Predictions of a model fitted to DFT (not first-principles results)

ThP in P63/mmc; ML-r2SCAN; electron-phonon resistivity at 300 K 25.2 uOhm cm
cobalt gallium germanide Co₂GaGe in #31; ML-r2SCAN; electron-phonon resistivity at 300 K 20.2 uOhm cm
Y₆Si₄Pd₂Se₃S₂ in #156; ML-r2SCAN; electron-phonon resistivity at 300 K 54 uOhm cm
SrLaAg₂ intermetallic in #225; ML-r2SCAN; electron-phonon resistivity at 300 K 33.5 uOhm cm
Sr₆Zn₂BiAu₇N₇ in #194; ML-r2SCAN; electron-phonon resistivity at 300 K 47 uOhm cm
Y3Rh2Ge3 in R3m; ML-r2SCAN; electron-phonon resistivity at 300 K 86 uOhm cm
TaCuIr₂ intermetallic in #123; ML-r2SCAN; electron-phonon resistivity at 300 K 13.1 uOhm cm
Sc₆V₇Ga₂Ge₄C in #99; ML-r2SCAN; electron-phonon resistivity at 300 K 86 uOhm cm
Ca₂Pd₂In intermetallic in #15; ML-r2SCAN; electron-phonon resistivity at 300 K 20.1 uOhm cm
Sc₁₆Zn₄NiAs₃Ir₈ in #129; ML-r2SCAN; electron-phonon resistivity at 300 K 34.9 uOhm cm
Er₂Ni₅Ge₂Pd₅ in #123; ML-r2SCAN; electron-phonon resistivity at 300 K 23.0 uOhm cm
BaAg₅ intermetallic in #191; ML-r2SCAN; electron-phonon resistivity at 300 K 20.4 uOhm cm
SrCa₃MnCo₆Ge₇ in #8; ML-PBEsol; electron-phonon resistivity at 300 K 67 uOhm cm
FeRh₃ intermetallic in #221; ML-PBEsol + SOC; electron-phonon resistivity at 300 K 17.3 uOhm cm
cobalt molybdenum telluride CoMoTe₄ in #156; ML-r2SCAN; electron-phonon resistivity at 300 K 121 uOhm cm
BaPtMg intermetallic in #198; ML-PBEsol + SOC; electron-phonon resistivity at 300 K 48 uOhm cm
SiGa₃ in #63; ML-r2SCAN; electron-phonon resistivity at 300 K 14.1 uOhm cm
nickel aluminum silicide Ni₄Al₃Si in #123; ML-PBEsol; electron-phonon resistivity at 300 K 8.3 uOhm cm
Sc4TiN5 in I4/mmm; ML-r2SCAN; electron-phonon resistivity at 300 K 30.5 uOhm cm
LaIr₂In₇ intermetallic in #139; ML-r2SCAN; electron-phonon resistivity at 300 K 22.3 uOhm cm
SrGa3 in Pm-3m; ML-PBEsol + SOC; electron-phonon resistivity at 300 K 29.0 uOhm cm
hafnium gallium carbide Hf₃Ga₄C₆ in #166; ML-r2SCAN; electron-phonon resistivity at 300 K 34.0 uOhm cm
HfZr₄Fe₃B₂N₄ in #6; ML-PBEsol + SOC; electron-phonon resistivity at 300 K 65 uOhm cm
yttrium rhodium phosphide Y₂RhP in #38; ML-PBEsol; electron-phonon resistivity at 300 K 64 uOhm cm
NbW3 in Fm-3m; ML-PBEsol + SOC; electron-phonon resistivity at 300 K 4.7 uOhm cm
sodium tantalum sulfide Na₂Ta₃S₆ in #189; ML-r2SCAN; electron-phonon resistivity at 300 K 97 uOhm cm
hafnium tin sulfide HfSnS in #129; ML-r2SCAN; electron-phonon resistivity at 300 K 33.8 uOhm cm
Ba6Eu3P9Ir2Rh3 in P-3m1; ML-PBEsol; electron-phonon resistivity at 300 K 85 uOhm cm
zirconium niobium iridium boride Zr₂NbIrB₅ in #156; ML-PBEsol; electron-phonon resistivity at 300 K 26.6 uOhm cm
TbPtGa in C2; ML-r2SCAN; electron-phonon resistivity at 300 K 57 uOhm cm
V₂Pt₃Ga₅ intermetallic in #36; ML-r2SCAN; electron-phonon resistivity at 300 K 85 uOhm cm
hafnium zirconium titanium oxide HfZr₂TiO in #123; ML-r2SCAN; electron-phonon resistivity at 300 K 31.1 uOhm cm